Estimated by a model fitted to DFT

α-quartz SiO2, 1NN complex of one Zn atom in place of a host Si atom with one Al atom in place of a host Si atom; ML-estimated HSE06 (remark: shallow levels aren't counted); -2/-3 charge-state transition energy above the VBM: 4.51 eV
wurtzite ZnO, nitrogen on the oxygen site beside an aluminum atom occupying a zinc site; ML-estimated HSE06 (remark: shallow levels aren't counted); thermodynamic +1/0 level above the valence band: 0.57 eV
polar orthorhombic HfO2, Al occupying one Hf site directly beside an empty Hf lattice site; surrogate HSE06 (remark: shallow levels aren't counted); 0/-1 charge-state transition energy above the VBM: 1.27 eV
InGaZnO4 (space group P2/m), nearest-neighbor pair of Sn substituting for Zn and Ga on the Zn site, an ordered alloy; ML-predicted HSE06 (remark: shallow levels aren't counted); E(+2/+1) − E_VBM: 2.73 eV
Hf0.5Zr0.5O2 in hafnia's polar orthorhombic form, with Hf and Zr in alternate (001) planes, nearest-neighbour pair of Sr on the Hf sublattice and the C_O substitutional defect; surrogate HSE06 (remark: shallow levels aren't counted); transition level above valence band (+2/0): 3.18 eV
wurtzite AlN, nearest-neighbor pair of substitutional Mn on the Al sublattice and Fe in place of one Al atom; ML-HSE06 (remark: shallow levels aren't counted); position of the +2/+1 level above the VBM: 0.48 eV
beta-Ga2O3, nearest-neighbor pair of an O atom at an interstitial site and a vacancy on the Ga site; surrogate HSE06 (remark: shallow levels aren't counted); -2/-3 charge-state transition energy above the VBM: 2.91 eV
anatase TiO2 (space group I41/amd), Fe at a site normally held by Ti next to the Ge_Ti substitutional defect; surrogate HSE06 (remark: shallow levels aren't counted); energy of the +1/0 transition above the valence band top: 1.15 eV
wurtzite GaN (space group P63mc), Cd substituting for Ga next to Mo at a Ga site; ML-estimated HSE06 (remark: shallow levels aren't counted); transition level for +1/0 relative to the VBM: 2.01 eV
SiGe, ordered as zinc blende (the real alloy is random), missing Ge atom paired with a Mn interstitial; ML-predicted HSE06 (remark: shallow levels aren't counted); energy of the 0/-1 transition above the valence band top: 0.48 eV
theta-Al2O3, complex of As substituting for Al and Ca on the Al site; ML-estimated HSE06 (remark: shallow levels aren't counted); +2/+1 charge-state transition energy above the VBM: 0.1 eV
c-Si, Ag on Si's site next to S on Si's site; ML-predicted HSE06 (remark: shallow levels aren't counted); (0/-1) level measured from the valence band maximum: 0.94 eV
zinc-blende AlAs, Si on Al's site next to Ta on Al's site; estimated HSE06 (remark: shallow levels aren't counted); transition level above valence band (+3/+2): 0.55 eV